Estimates from a network trained on simulations for known or invented materials (not calculations)

crystal	space group	case	functional	remark	result
face-centered cubic Mo	-	dilute-limit Cu incorporation	ML-r2SCAN meta-GGA	-	solution energy relative to the elemental solute 1.06 eV
interface between Ti5Sn3 and diamond(111)	-	-	ML-r²SCAN with HSE06 band edges	this method failed a lab check	electron Schottky barrier 3.90 eV
P63mc ZnO(10-10) on F-43m ZnSe(110)	-	-	ML-r²SCAN+rVV10	this method failed a lab check	work of separation 0.76 J m-2
ScTl3Ge4B4O20	#224	-	ML-r²SCAN+U	-	mh* 5.3 m₀